Pd$_5$B$_2$ on InGaP$_2$(001) / ML-r²SCAN with HSE06 band edges (remark: this method failed a lab check) / Φ$_{Bn}$: 0.92 eV